## glassy Te-Ge-S (33 at.% Ge and 23 at.% S, balance Te)
ML-hybrid DFT (HSE06) results
remark: a learned potential made the glass
predicted band gap Eg excluding band-tail states: 1.53 eV

## glassy Se-Ge (41 at.% Ge, balance Se)
ML-hybrid DFT (HSE06) results
remark: a learned potential made the glass
predicted band gap Eg excluding band-tail states: 2.05 eV

## glassy S-As-Sb-Ge (26 at.% As, 20 at.% Sb and 11 at.% Ge, balance S)
ML-hybrid DFT (HSE06) results
remark: a learned potential made the glass
predicted band gap Eg excluding band-tail states: 2.02 eV

## amorphous Si81Mg19 oxynitride with 26% N
ML-hybrid DFT (HSE06) results
remark: a learned potential made the glass
predicted E_gap (incl. tail states): 4.59 eV

## amorphous Ga28Si7Se65
ML-r²SCAN+D3 results
remark: a learned potential made the glass
predicted band gap Eg excluding band-tail states: 1.85 eV

## glassy Ge-Ga-Se (31 at.% Ga and 21 at.% Se, balance Ge)
ML-r²SCAN+D3 results
remark: a learned potential made the glass
predicted band gap Eg excluding band-tail states: 1.51 eV

## glassy SiMgON (33.2 at.% Si, 5.4 at.% Mg, 40.5 at.% O and 20.9 at.% N)
ML-hybrid DFT (HSE06) results
remark: a learned potential made the glass
predicted E_gap (incl. tail states): 4.52 eV

## amorphous Ta73As27 oxynitride with 32% N
ML-hybrid DFT (HSE06) results
remark: a learned potential made the glass
predicted E_gap (incl. tail states): 3.19 eV

## amorphous Se17Ga11Te72
ML-hybrid DFT (HSE06) results
remark: a learned potential made the glass
predicted band gap Eg excluding band-tail states: 1.23 eV

## glassy Si-Ta-Y-O (cation ratio Si:Ta:Y = 87:9:4)
ML-DFT (r2SCAN) results
remark: a learned potential made the glass
predicted E_gap (incl. tail states): 4.49 eV

## glassy silicon lanthanum aluminum oxide (Si0.57La0.24Al0.19O1.785)
ML-hybrid DFT (HSE06) results
remark: a learned potential made the glass
predicted E_gap (incl. tail states): 5.72 eV

## amorphous Sr59As41 oxynitride with 29% N
ML-DFT (r2SCAN) results
remark: a learned potential made the glass
predicted E_gap (incl. tail states): 2.54 eV